Learned estimates of DFT results for materials that may not exist (not first-principles results)

ML-r²SCAN+rVV10 and HSE06 predicts that NiO4F2 [#29] has a strongest infrared line of 721 cm-1.